Values estimated by a neural network for real and hypothetical materials (not first-principles results)

[ML-HSE06 with spin–orbit coupling] Hg0.4375Cd0.5625S0.6875Se0.3125/Ga0.625In0.375As heterojunction, strained to In0.8125Al0.1875P (110) (remark: this method failed a lab check): hole barrier from the first layer into the second layer = -0.70 eV
[ML-HSE06 with spin–orbit coupling] Ga0.1875Al0.8125Sb/Ga0.3125In0.6875P heterojunction, strained to InP (110) (remark: this method failed a lab check): hole barrier from the first layer into the second layer = 0.92 eV
[ML-HSE06 with spin–orbit coupling] ZnTe0.5S0.5/MgSe0.0625S0.9375 heterojunction, strained to GaAs (001) (remark: this method failed a lab check): hole barrier from the first layer into the second layer = 2.06 eV
[ML-HSE06 with spin–orbit coupling] AlP0.125As0.875/GaSb0.25As0.75 heterojunction, strained to AlAs0.25Sb0.75 (110) (remark: this method failed a lab check): hole barrier from the first layer into the second layer = -0.69 eV
[ML-HSE06 with spin–orbit coupling] AlP0.75As0.25/AlP0.375As0.625 heterojunction, strained to GaP (110) (remark: this method failed a lab check): hole barrier from the first layer into the second layer = -0.29 eV
[ML-HSE06 with spin–orbit coupling] CdTe/Cd0.3125Mg0.6875S0.4375Se0.5625 heterojunction, strained to InP (110) (remark: this method failed a lab check): hole barrier from the first layer into the second layer = 1.99 eV
[ML-HSE06 with spin–orbit coupling] Al0.375In0.625As/Al0.25Ga0.75As0.875P0.125 heterojunction, strained to GaAs (110) (remark: this method failed a lab check): hole barrier from the first layer into the second layer = 0.28 eV
[ML-HSE06 with spin–orbit coupling] InAs/Al0.8125Ga0.1875As0.4375Sb0.5625 heterojunction, strained to GaSb (001) (remark: this method failed a lab check): hole barrier from the first layer into the second layer = -0.13 eV
[ML-HSE06 with spin–orbit coupling] Ga0.875In0.125N/Zn0.6875Mg0.3125O heterojunction, strained to ZnO (10−10) (remark: this method failed a lab check): hole barrier from the first layer into the second layer = 0.32 eV
[ML-HSE06 with spin–orbit coupling] In0.6875Al0.3125As0.875P0.125/Hg0.25Mg0.75Se on Zn0.375Cd0.625Se(001) (remark: this method failed a lab check): hole barrier from the first layer into the second layer = 0.99 eV
[ML-HSE06 with spin–orbit coupling] Ge/Zn0.375Cd0.625S on GaAs(001) (remark: this method failed a lab check): hole barrier from the first layer into the second layer = 1.97 eV
[ML-HSE06 with spin–orbit coupling] In0.25Ga0.75As0.5625P0.4375/GaP0.0625As0.9375 heterojunction, strained to GaAs (110) (remark: this method failed a lab check): hole barrier from the first layer into the second layer = -0.13 eV
[ML-HSE06 with spin–orbit coupling] In0.25Ga0.75As0.75Sb0.25/InAs heterojunction, strained to GaSb (001) (remark: this method failed a lab check): hole barrier from the first layer into the second layer = 0.37 eV
[ML-HSE06 with spin–orbit coupling] GaAs/In0.5625Al0.4375P on AlAs(001) (remark: this method failed a lab check): hole barrier from the first layer into the second layer = 0.71 eV
[ML-HSE06 with spin–orbit coupling] Ga0.25In0.75As/InSb0.1875As0.8125 heterojunction, strained to InP (110) (remark: this method failed a lab check): hole barrier from the first layer into the second layer = -0.37 eV
[ML-HSE06 with spin–orbit coupling] Ga0.5In0.5As/Hg0.6875Mg0.3125Se0.8125Te0.1875 heterojunction, strained to GaAs (001) (remark: this method failed a lab check): hole barrier from the first layer into the second layer = 0.21 eV